At the ML-DFT (r2SCAN) level, BaEu2Al2SnN6 in R-3c, rhombohedral shows an elastic constant (C44) of 71 GPa.
According to ML-r2SCAN+SOC, Zn2SiO4 in Fddd, orthorhombic has a r2SCAN gap with the coupling of 3.2 eV.
At the ML-r2SCAN+rVV10 level, Y6Ba2Te3Se in C2/m, monoclinic shows an interband ε2 (1.25 eV) of 15.
According to ML-DFT (r2SCAN), La2Mg7Sc6PdRu3 in Fmmm, orthorhombic has a states at Fermi level of 0.7 per eV per atom.
According to ML-DFT (r2SCAN), Ti2RhSi2 in C2/m, monoclinic has a lowest plasmon of 20 eV.
According to ML-r2SCAN+rVV10, C14H26WF6Ag10Cd2O4P in P-1, triclinic has an elastic constant (C12) of 24 GPa.
At the ML-r2SCAN+U level, PbCo2(PO4)2 in P2_1/c, monoclinic shows a distance to the next conduction band of its spin of 0.0 eV.
According to ML-DFT (r2SCAN), La3Zr3Zn8Ni4Sn3 in P-3m1, trigonal has an interband ε2 (0.75 eV) of 42.
At the ML-DFT (r2SCAN) level, Pb2MgAu4Pt in R-3m, rhombohedral shows a lowest plasmon of 11 eV.
At the ML-DFT (r2SCAN) level, RhTa2 in P-3m1, trigonal shows a Young's modulus of 230 GPa.
According to ML-DFT (r2SCAN), FeTa2N4 in Cc, monoclinic has a highest polar longitudinal frequency of 825 cm-1.
According to ML-DFT (r2SCAN), SrGeN2 in Pbca, orthorhombic has a distance to the next valence band of 0.00 eV.
At the ML-r2SCAN+rVV10 level, CsYSnS3 in Cmcm, orthorhombic (T/K = 300) shows a lattice thermal conductivity in 100 nm grains of 1.3 W/(m K).
According to ML-r2SCAN+U shifted to the HSE06 gap, BaBi2O4 in Pnma, orthorhombic has a refractive index at 589 nm of 2.3.
According to ML-DFT (r2SCAN), BaSiTe3 in P-1, triclinic has a r2SCAN gap without the coupling of 1.1 eV.
At the ML-r2SCAN+rVV10 and r2SCAN level, K2U3O8(SeO3)2 in P-1, triclinic shows a strongest infrared line's intensity of 2877 km/mol.
According to ML-DFT (r2SCAN), CaGa2Au2S7 in Cmme, orthorhombic has an elastic constant (C66) of 13 GPa.
At the ML-DFT (r2SCAN) level, Ti4CrPd3 in P4/mmm, tetragonal shows a rms Fermi velocity of 3.0 ×10⁵ m/s.
At the ML-DFT (r2SCAN) level, Mn2RhN in R3m shows a density of 8.1 g/cm³.
According to ML-r2SCAN+rVV10, Cs3SbTe4 in Pnma, orthorhombic has a predicted least direct gap with spin-orbit coupling of 1.1 eV.
According to ML-DFT (r2SCAN), Sc4Te2Se5O2 in C2/m (at 300 K) has an isochoric heat capacity of 1.7 MJ/(m³ K).
According to ML-DFT (r2SCAN), CrWCu2 in Ibam, orthorhombic has a size of the spin polarisation at Fermi level of 0 %.
According to ML-DFT (r2SCAN), Nd2Pb2O7 in Cm, monoclinic has a bulk over shear modulus of 2.4.
At the ML-r2SCAN, of the electrons alone, at long wavelengths level, YBi7In8O24 in P1, triclinic shows a refractive index of 2.3.